ML-DFT-r2SCAN gives Ca1 Mn1 Rb1 Zr1 [F$\bar{4}$3m] an Im(ε) at 633 nm of 12.1. ML-DFT-r2SCAN predicts that Ca3P3N7 [P21/m] has a negative ratio of transverse to axial strain of 0.301. ML-r2SCAN with HSE06 band edges gives a H interstitial defect in Ga1 N1 O2 Zn2 [Cmc2$_{1}$] (at the allowed chemical potentials that minimize its formation energy) (remark: further charges may be stable) a ΔE$_{f}$(q = 0) with the Fermi energy at the VBM of 1.80 eV. ML-DFT-r2SCAN predicts that O6 Sr1 Ti2 Zn1 [Pmc2$_{1}$] (at 300 kelvin) has a median phonon MFP for thermal transport of 16.1 nm. ML-r2SCAN with spin–orbit coupling gives Ba1 Ge2 O8 Sc2 [P2$_{1}$/c] a conduction-band spin splitting of 0.0 meV. ML-DFT-r2SCAN predicts that Ag1 Ca1 Gd1 [P$\bar{6}$] has a largest principal plasma frequency of 2.60 eV. ML-r2SCAN+rVV10 and r2SCAN predicts that Mg3HgSe4 [P-43m] has an elastic tensor component C$_{12}$ of 46 GPa. ML-DFT-r2SCAN predicts that Hf2 N6 Sr3 Zr1 [Immm] (at 300 kelvin) has a lattice thermal conductivity κ$_{L}$ of 4.8 W m-1 K-1.